Machine-learning estimates, not calculations

Calculations on GaAs(110) (F-43m) with a Ni3Si(110) (Pm-3m) overlayer with ML-r²SCAN+rVV10 (remark: this method failed a lab check: work of separation) yield a work of separation of 2.7 J/m^2. Calculations on Pm-3m PrCd(100) on Pnma AlO2H(100) with ML-r²SCAN+rVV10 (remark: this method failed a lab check: work of separation) yield a work of separation of 0.7 J/m^2. Calculations on AgMg(110) in contact with ZnAl2O4(001) (spinel structure) with ML-r²SCAN+rVV10 (remark: this method failed a lab check: a work of adhesion's change between two substrates) yield a work of separation of 1.3 J/m^2. Calculations on Bi2O2Se(103) (I4/mmm) with a Rb2Te(110) (Fm-3m) overlayer with ML-r²SCAN+rVV10 yield a work of separation of 0.5 J/m^2. Calculations on Y(0001) on NiSi2(110) (fluorite structure) with ML-r²SCAN+rVV10 (remark: this method has passed no lab check, and failed one on pairs that react) yield a work of separation of 3.2 J/m^2. With ML-r²SCAN+rVV10, we obtain for Si(100) (Fd-3m) with a LuIr2(111) (Fd-3m) overlayer (remark: this method failed a lab check: work of separation) a work of separation of 3.8 J/m^2. With ML-r²SCAN+rVV10, we obtain for HoNiSb(110) (F-43m) with an Ag2GeS3(100) (Cmc21) overlayer a work of separation of 1.4 J/m^2. With ML-r²SCAN+rVV10, we obtain for Fm-3m Pd(110) on C2/m GaTe(20-1) (remark: this method failed a lab check: work of separation) a work of separation of 1.5 J/m^2.